Surrogate-model predictions

Q: What does ML-HSE06 give for the B_C-In_Si pair in 3C-SiC (remark: shallow levels aren't counted)?
A: The -1/-2 level relative to the VBM is 2.15 eV.

Q: What does surrogate HSE06 give for a complex of a La atom occupying a Ga site and a N vacancy in wurtzite GaN (remark: shallow levels aren't counted)?
A: The transition level below conduction band (+2/+1) is 2.55 eV.

Q: What does ML-predicted HSE06 give for the Li_i defect paired with the Zn_Ge substitutional defect at nearest-neighbour distance in diamond-cubic Ge (Fd-3m)?
A: The binding energy (positive if they attract) (between neutral defects) is 1.46 eV.

Q: What does ML-HSE06 give for Si substituting for In with K occupying one In site as its nearest neighbour in bixbyite In2O3 (remark: shallow levels aren't counted)?
A: The thermodynamic charge transition level (+1/0) from the valence band is 0.82 eV.

Q: What does surrogate r2SCAN give for Al in interstitial configuration carrying total charge +1 in ZrSiO4 (I41/amd) (zircon-type)?
A: The energy barrier for diffusion (excluding formation) is 1.3 eV.

Q: What does estimated HSE06 give for one N atom in place of a host O atom adjacent to an extra Fe atom between lattice sites in zincite (ZnO)?
A: The binding energy, neutral complex from neutral partners is 2.04 eV.

Task: estimate the ML-predicted HSE06 result for B on Hf's site next to Sr on Hf's site in monoclinic HfO2 (P21/c) (remark: shallow levels aren't counted).
Answer: -1/-3 charge-state transition energy above the VBM 2 eV

Task: estimate the ML-predicted HSE06 result for interstitial Na beside B on the Zr site in monoclinic ZrO2 (P21/c).
Answer: reaction energy gain for B_Zr(0) + Na_i(+1) → B_Zr–Na_i(+1) 1.1 eV

Task: estimate the surrogate HSE06 result for Ba on In's site next to Sc on Ga's site in crystalline InGaZnO4, with Ga and Zn ordered in rows.
Answer: binding energy (positive if they attract) (Ba_In(-1) + Sc_Ga(0) → Ba_In–Sc_Ga(-1)) 0.03 eV

Task: estimate the estimated r2SCAN result for Si migration by the vacancy mechanism in CdTe (F-43m) (zinc-blende, on Cd's site, paired with a vacancy of Cd, charge 0).
Answer: migration barrier 1.97 eV

Q: What does ML-predicted HSE06 give for Te on Si's site next to interstitial Cr in silicon (remark: shallow levels aren't counted)?
A: The +2/+1 charge-state transition energy above the VBM is 0.47 eV.

Task: estimate the ML-HSE06 result for a vacancy of Ti next to interstitial K in anatase TiO2.
Answer: binding energy (positive if they attract) (v_Ti(-4) + K_i(+1) → v_Ti–K_i(-3)) 1.22 eV

Task: estimate the ML-HSE06 result for Be on the Zr site next to a Re atom occupying a Zr site in HfZrO4 (Pc) (an ordered alloy) (remark: shallow levels aren't counted).
Answer: transition level above valence band (-3/-4) 5.12 eV

Q: What does ML-estimated HSE06 give for a Sr atom occupying a Sc site beside Nb substituting for Sc in bixbyite Sc2O3 (remark: shallow levels aren't counted)?
A: The location of ε(+2/+1) above the valence band edge is 0.29 eV.

Task: estimate the ML-HSE06 result for a nearest-neighbor pair of a gallium vacancy and a P_Ga substitution in β-Ga2O3 (remark: shallow levels aren't counted).
Answer: +2/+1 thermodynamic level (from VBM) 0.89 eV

Q: What does surrogate r2SCAN give for Ta interstitial in charge state +1 in rutile SnO2?
A: The kinetic barrier to long-range diffusion is 1.6 eV.

Q: What does ML-predicted r2SCAN give for I atom at an interstitial site with charge -1 in MgO (rock-salt)?
A: The long-range migration barrier is 1.71 eV.

Task: estimate the ML-predicted HSE06 result for the In-on-Al substitution as a nearest neighbour of C at a site normally held by N in wurtzite AlN (P63mc).
Answer: binding energy associated with C_N(-1) + In_Al(0) → C_N–In_Al(-1) 0.16 eV

Q: What does ML-HSE06 give for Ca on Ge's site next to interstitial H in quartz-type GeO2?
A: The binding energy associated with Ca_Ge(0) + H_i(+1) → Ca_Ge–H_i(+1) is 1.49 eV.

Task: estimate the surrogate HSE06 result for substitutional C on the Se sublattice diffusing with a Se vacancy with charge +2 in ZnSe (zinc-blende).
Answer: activation energy for migration 1.77 eV

Q: What does estimated HSE06 give for the 1NN complex of a single Fe atom replacing Ti with the N_i defect in tetragonal SrTiO3?
A: The binding energy for Fe_Ti(+1) + N_i(+3) → Fe_Ti–N_i(+4) is 0.07 eV.

Task: estimate the ML-estimated HSE06 result for In on the Si site paired with Sc in place of one Si atom in β-Si3N4 (remark: shallow levels aren't counted).
Answer: transition level below conduction band (-1/-2) 4.39 eV

Q: What does estimated HSE06 give for a Se atom occupying a N site beside substitutional Ca on the Si sublattice in Si2N2O (Cmc21)?
A: The charge-neutral pair binding energy is 5.45 eV.

Q: What does estimated HSE06 give for a nearest-neighbor pair of interstitial F and Te substituting for O in α-quartz SiO2?
A: The fixed-charge binding energy (q = -1) is 0.92 eV.